Estimated by a model fitted to DFT

1. P6₃mc InN(0001)B/P3̄m1 MgCl₂(0001) interface: estimated r²SCAN+rVV10 work of separation 0.22 J/m²
2. Fm3̄m HfN(100)/I4/mmm Gd₂BiO₂(001) interface: estimated r²SCAN+rVV10 work of separation 1.94 J/m²